melt-quenched amorphous Ge8Te54Se38 | ML-r2SCAN+rVV10 (remark: a learned potential made the glass) | density 5.15 g/cm³
melt-quenched amorphous 54.7SiO2·40MgO·5.3B2O3 | ML-r2SCAN+rVV10 (remark: a learned potential made the glass) | density 2.59 g/cm³
melt-quenched amorphous 50.4La2O3·40.6MgO·9SiO2 | ML-r2SCAN+rVV10 (remark: a learned potential made the glass) | density 5.55 g/cm³
amorphous Si74As26 oxide | ML-r2SCAN+rVV10 (remark: a learned potential made the glass) | density 2.68 g/cm³
amorphous Ge5Te70Se25 | ML-r2SCAN+rVV10 (remark: a learned potential made the glass) | density 5.38 g/cm³
melt-quenched amorphous Ti67P3Se30 | ML-r2SCAN+rVV10 (remark: a learned potential made the glass) | density 4.92 g/cm³
melt-quenched amorphous Sb5P17Te78 | ML-r2SCAN+rVV10 (remark: a learned potential made the glass) | density 5.41 g/cm³
amorphous Ni85Zr8Si7 oxynitride with 50% N | ML-r2SCAN+rVV10 (remark: a learned potential made the glass) | density 5.58 g/cm³
amorphous Ge54Ta25Hf21 oxide | ML-r2SCAN+rVV10 (remark: a learned potential made the glass) | density 5.84 g/cm³
a-Ni57Ti36B7 | ML-r2SCAN (remark: a learned potential made the glass) | density 6.98 g/cm³
melt-quenched amorphous 91.9GeO2·8.1Ta2O5 | ML-r2SCAN+rVV10 (remark: a learned potential made the glass) | density 4.29 g/cm³
melt-quenched amorphous W72Ti8N20 | ML-r2SCAN (remark: a learned potential made the glass) | density 15.98 g/cm³
amorphous Al59La41 oxynitride with 76% N | ML-r2SCAN+rVV10 (remark: a learned potential made the glass) | density 4.84 g/cm³
melt-quenched amorphous 91.6TeO2·5.3Na2O·3.2TiO2 | ML-r2SCAN+rVV10 (remark: a learned potential made the glass) | density 5.41 g/cm³
amorphous Pb54Ti24La16W6 oxide | ML-r2SCAN+rVV10 (remark: a learned potential made the glass) | density 7.11 g/cm³
melt-quenched amorphous Co6Nb6B23N65 | ML-r2SCAN (remark: a learned potential made the glass) | density 3.75 g/cm³
a-Mn60Co16Si24 | ML-r2SCAN (remark: a learned potential made the glass) | density 6.07 g/cm³
amorphous Sn76Ga13Ge11 oxide | ML-r2SCAN+rVV10 (remark: a learned potential made the glass) | density 6.24 g/cm³
amorphous As68Si15Zn14Hf3 oxide | ML-r2SCAN+rVV10 (remark: a learned potential made the glass) | density 4.07 g/cm³
melt-quenched amorphous 57.1SnO2·22.1In2O3·12.9Al2O3·7.9Ga2O3 | ML-r2SCAN+rVV10 (remark: a learned potential made the glass) | density 6.09 g/cm³
amorphous Zr39Nb36P25 oxynitride with 5% N | ML-r2SCAN+rVV10 (remark: a learned potential made the glass) | density 4.35 g/cm³
melt-quenched amorphous 31.6Al2O3·42.1SiO2·26.3HfO2 | ML-r2SCAN+rVV10 (remark: a learned potential made the glass) | density 4.25 g/cm³
melt-quenched amorphous La0.58Al0.42O0.6N0.6 | ML-r2SCAN+rVV10 (remark: a learned potential made the glass) | density 5.31 g/cm³
melt-quenched amorphous 54.9La2O3·12.4Bi2O3·23HfO2·9.7Ta2O5 | ML-r2SCAN+rVV10 (remark: a learned potential made the glass) | density 7.23 g/cm³
a-Co75Hf15Fe10 | ML-r2SCAN (remark: a learned potential made the glass) | density 10.23 g/cm³
melt-quenched amorphous Pb0.68B0.32O0.544N0.411 | ML-r2SCAN+rVV10 (remark: a learned potential made the glass) | density 6.88 g/cm³
melt-quenched amorphous 39.1La2O3·34.8Al2O3·26.1HfO2 | ML-r2SCAN+rVV10 (remark: a learned potential made the glass) | density 5.74 g/cm³
melt-quenched amorphous 82.9SiO2·13.5ZrO2·3.6P2O5 | ML-r2SCAN+rVV10 (remark: a learned potential made the glass) | density 2.55 g/cm³
amorphous Nb59Si30Al11 oxide | ML-r2SCAN+rVV10 (remark: a learned potential made the glass) | density 3.48 g/cm³
melt-quenched amorphous 55.9SiO2·36.6SrO·7.5Al2O3 | ML-r2SCAN+rVV10 (remark: a learned potential made the glass) | density 3.25 g/cm³
melt-quenched amorphous Ti21Al13Si66 | ML-r2SCAN (remark: a learned potential made the glass) | density 3.88 g/cm³
melt-quenched amorphous 30.7P2O5·54.9ZnO·10.5SnO2·3.9HfO2 | ML-r2SCAN+rVV10 (remark: a learned potential made the glass) | density 4.06 g/cm³